Source of all values: a machine-learned model estimating the named method's output, not calculations or measurements. Some random noise has been added.

Estimated r2SCAN puts the relaxed interfacial work of separation for the Pt(001)/O-ended PdCoO2(0001) (delafossite structure) junction incorporating O at a coverage of 0.45 ML (remark: not checked against measurements) at 0.4 J/m2.
As for Hf-ended SrHfO3(101) (orthorhombic perovskite structure) covered first with a sheet density of 8.3e14 Zr atoms per cm² and then with CuPd(110) (remark: this method failed a lab check: a work of adhesion's change between two substrates), the film-substrate work of separation (including relaxation, with the impurity remaining on the surface where it is more stable) with estimated r2SCAN+rVV10 comes out at 2.77 J/m².
Going by estimated r2SCAN, the relaxed film-substrate work of separation for Cd(0001)/rock salt-type CaO(110) with 5.3e14 atoms/cm² of S between film and substrate (remark: not checked against measurements) should be about 1.1 J/m².
In the estimated HSE06 description of the Ag_i defect as a nearest neighbour of Sc at an interstitial site in GaSb (F-43m), the pair dissociation energy (energy needed to split the neutral pair into isolated neutral defects) is 0.5 eV.
The estimated r2SCAN+rVV10 prediction for the interfacial work of separation (both surfaces relaxed, impurity retained by the one that binds it more strongly) of Fe(110)/PdCoO2(01-12) (delafossite structure) with Cr at 0.13 monolayer coverage between film and substrate (remark: this method has passed no lab check, and failed one on pairs that react) is 3.20 J/m2.
Using estimated HSE06, we find that the pair binding energy for the nearest-neighbour configuration of the Fe-on-Si substitution and one B atom in an interstitial position in SiGe, ordered as zinc blende (the real alloy is random) (remark: all defects neutral) is 3.4 eV.
According to estimated r2SCAN, the segregation energy per dopant atom for a single Cl interstitial at the Si(110) face beneath a layer of Hf2Au (remark: an idealized interface) equals -4.2 eV.
